In the case of Ba₂CuO₈V₂, the room-temperature ML-estimated bandgap is 2.52 electronvolts.